Surrogate-model predictions

| formula | theory | interfacial work of separation [J/m²] |
|---|---|---|
| film of tetragonal BaHfN2(001) on cubic SrO(100) | surrogate r²SCAN+rVV10 | 0.49 |
| Pn-3m Cu2O(111) on P63/mmc K3As(10-10) | surrogate r²SCAN+rVV10 | 0.72 |
| film of MAX-phase Ti2GaN(0001) on hexagonal Hf(10-10) | surrogate r²SCAN+rVV10 | 4.07 |
| Fm-3m ZrN(100) on Pm-3m NdHg(110) | surrogate r²SCAN+rVV10 | 1.75 |